Rough figures, taken from calculations and perturbed at random.

[approximate r²SCAN+rVV10 with HSE06 band edges] The band offset VBM(SnSe2) − VBM(PtSe2) for a PtSe2/SnSe2 heterobilayer (remark: this method failed a lab check: barrier for holes) is about -0.47 eV.
Approximate r²SCAN+rVV10 with HSE06 band edges puts the hole barrier height for an I4/mmm TiAl3(001) contact to R-3m YOF(0001) (remark: this method failed a lab check: a barrier's change between two metals on one substrate) at about 4.49 eV.
For the Br interstitial at the interface between Ge and the Si(110) substrate (1.59×10¹⁴ per cm²) (remark: another sort of site lies lower), approximate r²SCAN gives the solute energy relative to the main interface site (Ge site, second atomic layer on the Ge side) as about -0.3 eV.
For reference, the approximate HSE06 binding energy (isolated defects minus complex) for Fermi level at the valence band maximum for Li on Mg's site next to Na on Mg's site in MgO (Fm-3m) is 0.25 eV.
In the case of a Σ3(111) grain boundary in W with substitutional S at the tight site (2-fold supercell), the per-defect segregation energy from approximate r²SCAN (VASP, on a learned potential's structure, cutoff ev: 450, mesh ang: 32, semicore: True) is about -2.23 eV.
In approximate r²SCAN+rVV10 with HSE06 band edges, the band offset VBM(PbO) − VBM(Ca2Si) associated with the Pbcm PbO(100)/Pnma Ca2Si(001) heterojunction is about -2.73 eV.
Next is a pair made of a substitutional N impurity at the O site and a substitutional Y impurity at the Hf site in ZrHfO4 (No. 7, an ordered alloy), where approximate r²SCAN puts the (0/2−) CTL above the VBM at 1.53 eV.
The band offset CBM(CdBr2) − CBM(In2Se3-tet) obtained with approximate r²SCAN+rVV10 with HSE06 band edges for a CdBr2/In2Se3-tet heterobilayer is 0.0 eV.
For F as an interstitial at the interface of In0.25Ga0.75As on GaAs(001) (0.78×10¹⁴ per cm²), approximate r²SCAN gives the segregation energy from bulk GaAs as about -0.19 eV.
In this work, the segregation energy from bulk Al0.5Ga0.5As for F_i at the Al0.5Ga0.5As/GaAs(001) heterointerface (0.78×10¹⁴ per cm²) at the approximate r²SCAN level is -0.05 eV.
As for diffusion of interstitial As in cuprite Cu2O (No. 224, q = -1) (remark: The lowest form's or the saddle's largest moves, in the smaller cell and then in HSE06, add up to over 0.8 Å, so HSE06's value is less sure), the 3D migration energy barrier Em with approximate r²SCAN comes out at 0.87 eV.
Turning to a pair made of a Ga-site vacancy and a P-site vacancy in GaP, the approximate HSE06 metastable (−/2−) CTL below the CBM amounts to 1.45 eV.
With approximate r²SCAN with HSE06 band edges, the electron barrier height for the interface between GdB2 and α-Ga2O3(0001) (remark: this method failed its lab check; 4f levels left out) is about 0.9 eV.
Q: What is the approximate r²SCAN migration barrier Em in the [0 0 1] direction for diffusion of interstitial Al in β-Si3N4 (No. 176, q = +1)? A: about 0.75 eV.
We report the approximate r²SCAN with HSE06 band edges electron barrier height for the interface between BePd and O-terminated diamond(100) (remark: this method failed its lab check) as 2.68 eV.
The migration barrier Em in the [1 0 1] direction obtained with approximate HSE06 for diffusion of interstitial Mo in monoclinic ZrO2 (No. 14, q = +2, unpaired electrons: 2) (remark: In HSE06 the form with 0 unpaired electrons is 0.13 eV lower, and its own barrier is 3.35 eV) is 2.4 eV.
